Rough figures, taken from calculations and perturbed at random

We ran approximate HSE06 on W in place of one Hf atom paired with a H_i interstitial in monoclinic HfO2 in P21/c and found that its charge-neutral pair binding energy is 1.55 eV.